Properties predicted by machine learning for possibly hypothetical materials (not first-principles results)

With ML-DFT-HSE06, we obtain for Cl vacancy in C26H28Cl2N4O2RuS2 (space group C2) (remark: further charges may be stable) a (0/+) level relative to the valence band maximum of 1.46 eV.
Calculations on PdAs2(110) on top of Na(110), coincidence cell 4 with ML-r2SCAN+rVV10 (remark: this method failed a lab check) yield a work per unit area to separate the interface into two free surfaces of 1.37 J m⁻².
With ML-DFT-r2SCAN, we obtain for a film of crystalline NbN on a-HfSiO4 (remark: a learned potential made the glass; this method failed a lab check) a gate electrode EWF of 3.91 eV.
Calculations on Li5PSe (space group P63/mmc, hexagonal) with ML-DFT-r2SCAN yield a B0 of 37.9 GPa.
With ML-r2SCAN with hybrid band edges, we obtain for an a-Er0.9Lu0.1O1.09N0.27 gate dielectric on monolayer WS2 (remark: a learned potential made the glass; this method failed a lab check; 4f levels left out) a conduction band offset (Er0.9Lu0.1O1.09N0.27 minus WS2) of 2.59 eV.
With ML-r2SCAN+rVV10 with HSE06 band edges, we obtain for Pmmn CuTe(001) on C2/m As2Te3(100) (remark: this method failed a lab check) an n-SBH of 0.47 eV.
Calculations on Ba6Sr4Ag3Au3 (space group Pnma, orthorhombic) with ML-DFT-PBEsol yield an E_form of -0.36 eV per atom.
With ML-r2SCAN+rVV10, we obtain for GeTeAs4Se4 (space group P-1, triclinic) a shear modulus of 9.1 GPa.
With ML-r2SCAN+rVV10, we obtain for Li2CeSb2O6 (space group C2/m) an effective mass of a hole (m*h) of 1.31 m_0.
With ML-r2SCAN+rVV10, we obtain for P4/mmm MnAl(101) on Fm-3m Ag(100) (remark: this method failed a lab check) a work per unit area to separate the interface into two free surfaces of 2.44 J m⁻².
Calculations on Mg3MoN4 (space group Pmn21, orthorhombic) with ML-DFT-r2SCAN yield a shear modulus of 62 GPa.
Calculations on the Nb3Pt–c-BN(001) interface with ML-r2SCAN with HSE06 band edges (remark: this method failed a lab check) yield an n-SBH of 3.47 eV.